These calculated values have been blurred a little, so none is exact.

The approximate HSE06 transition level below conduction band (-1/-2) for a substitutional titanium impurity at the silicon site neighboring a substitutional carbon impurity at the nitrogen site in beta-Si3N4 (P6_3/m) is 1.75 eV.
Question: For bismuth substituted for germanium or silicon at the interface of Si0.5Ge0.5 grown on Si(111) (2D concentration of 1.95×10¹⁴ atoms per cm²) (remark: the alloy is an ordered stand-in), what is the energy relative to the main interface site (in place of Si, in the first atomic layer of Si) in approximate r2SCAN? Answer: about -0.04 eV.
Using approximate r2SCAN+rVV10 with HSE06 band edges, we find that the hole barrier for the trigonal Ta2N(10-10)/rhombohedral Ga7Te10(01-12) interface (remark: this method failed a lab check: a barrier's change between two metals on one substrate) is about 0.6 eV.
The value we adopt for the approximate HSE06 binding energy (positive if they attract) (between neutral defects) of Cl on O's site next to interstitial F in monoclinic ZrO2 (P21/c) (remark: the host may rearrange around F_i(0); F_i can rearrange into a lower defect) is about 3.74 eV.
